Estimated by a model fitted to DFT

crystal & method & remark & work of separation per unit area [J/m²] \\
\hline
orthorhombic RuSb2(101)/rock-salt TmN(100) & ML-predicted r²SCAN+rVV10 & - & 1.48 \\
cubic HoTe(100)/tetragonal AgIn5Se8(001) & ML-predicted r²SCAN+rVV10 & this method failed a lab check: work of separation & 0.88 \\
rhombohedral KBrO3(11-20)/orthorhombic GeSe(001) & ML-predicted r²SCAN+rVV10 & - & 0.24 \\
tetragonal Bi2O2Te(101)/cubic CdF2(111) & ML-predicted r²SCAN+rVV10 & - & 0.55 \\
P63/mmc Ti2AlN(0001) on P63/mmc VP(10-10) & ML-predicted r²SCAN+rVV10 & - & 3.84 \\
tetragonal MnIr(101)/cubic SiC2N4(111) & ML-predicted r²SCAN+rVV10 & this method failed a lab check: work of separation & 1.47 \\
P4/mmm BaNb4O6(100) on P4/mmm Ba2Nb5O9(001) & ML-predicted r²SCAN+rVV10 & - & 3.37 \\
P63/mmc PtSn(10-10) on Cmcm AgCuS(010) & ML-predicted r²SCAN+rVV10 & this method failed a lab check: work of separation & 1.17 \\
P4/nmm PaAs2(001) on P42/mnm GeO2(100) & ML-predicted r²SCAN+rVV10 & this method failed a lab check: work of separation & 1.35 \\
P42/mnm MoO2(001) on Fm-3m Rb2Se(111) & ML-predicted r²SCAN+rVV10 & this method failed a lab check: work of separation & 0.62 \\
tetragonal FePt(101)/tetragonal Ta2B(101) & ML-predicted r²SCAN+rVV10 & - & 4.15 \\
hcp Os(10-10)/tetragonal AgInS2(110) & ML-predicted r²SCAN+rVV10 & this method failed a lab check: work of separation & 2.4 \\
Pm-3m YB6(110) on Fddd Sc2S3(001) & ML-predicted r²SCAN+rVV10 & this method failed a lab check: work of separation & 1.25 \\
P-3m1 SrMg2Bi2(0001) on R-3m RbLuSe2(10-14) & ML-predicted r²SCAN+rVV10 & - & 0.67 \\
cubic BeS(110)/monoclinic HgCdO2(100) & ML-predicted r²SCAN+rVV10 & - & 1.07 \\
fcc Au(110)/orthorhombic ScAlO3(100) & ML-predicted r²SCAN+rVV10 & this method failed a lab check: work of separation & 1.09 \\